Estimates from a network trained on simulations (not simulated directly).

Ga2Mg2Se4S [P-3m1, trigonal], at a temperature of 300 K by ML-r2SCAN+rVV10 => phononic thermal diffusivity 2.88 mm²/s
Mn4In3P3Au3N18O9 [P-31c], at 300 K by ML-r2SCAN+U => phononic thermal diffusivity 1.80 mm²/s
GaCoCuO4 [Imma, orthorhombic], at a temperature of 300 K by ML-r2SCAN+U => phononic thermal diffusivity 9.2 mm²/s
FrCs2CaMg2F9 [P63mc], at 300 K by ML-r2SCAN+rVV10 => phononic thermal diffusivity 0.67 mm²/s
W2In3Cd3Al3O18 [I4_1/a, tetragonal], at a temperature of 300 K by ML-r2SCAN => phononic thermal diffusivity 0.89 mm²/s
Mg3Fr2S4 [Ibam, orthorhombic], at a temperature of 300 K by ML-r2SCAN+rVV10 => phononic thermal diffusivity 1.33 mm²/s
PdS4 [P6_222, hexagonal], at a temperature of 300 K by ML-r2SCAN+rVV10 => phononic thermal diffusivity 3.17 mm²/s
Mo2GdO5F5 [Cc, monoclinic], at a temperature of 300 K by ML-r2SCAN => phononic thermal diffusivity 0.53 mm²/s
LiRb2PS4 [P-1, triclinic], at a temperature of 300 K by ML-r2SCAN+rVV10 => phononic thermal diffusivity 0.44 mm²/s
BaN3Br [P2_1/m, monoclinic], at a temperature of 300 K by ML-r2SCAN => phononic thermal diffusivity 0.97 mm²/s
InYSr2Te5 [Cmc2_1, orthorhombic], at a temperature of 300 K by ML-r2SCAN+rVV10 => phononic thermal diffusivity 0.89 mm²/s
CoPd2O6 [P-31m], at 300 K by ML-r2SCAN+U => phononic thermal diffusivity 37.2 mm²/s
RbTeO3 [P-3, trigonal], at a temperature of 300 K by ML-r2SCAN+U => phononic thermal diffusivity 0.59 mm²/s
Mg2Sr2As2O [C2/m, monoclinic], at a temperature of 300 K by ML-r2SCAN => phononic thermal diffusivity 1.85 mm²/s
SrMnTeO6 [P312], at 300 K by ML-r2SCAN+U => phononic thermal diffusivity 4.5 mm²/s
Ga4Al6Se15 [Pm-3n, cubic], at a temperature of 300 K by ML-r2SCAN+rVV10 => phononic thermal diffusivity 1.69 mm²/s
NaSc5Te8 [F-43m], at 300 K by ML-r2SCAN => phononic thermal diffusivity 1.50 mm²/s
Dy3VO6 [R-3], at 300 K by ML-r2SCAN+U => phononic thermal diffusivity 2.42 mm²/s
Bi2Zn2Ba2O [P6_3/mmc, hexagonal], at a temperature of 300 K by ML-r2SCAN+rVV10 => phononic thermal diffusivity 1.89 mm²/s
BiAgO2 [P21/m], at 300 K by ML-r2SCAN+rVV10 => phononic thermal diffusivity 2.06 mm²/s
Hf3Cu2O8 [C2/m, monoclinic], at a temperature of 300 K by ML-r2SCAN => phononic thermal diffusivity 1.66 mm²/s
SrCoC3 [C2/m], at 300 K by ML-r2SCAN => phononic thermal diffusivity 2.66 mm²/s
PdMgBi2O6 [P2_1/c, monoclinic], at a temperature of 300 K by ML-r2SCAN => phononic thermal diffusivity 1.32 mm²/s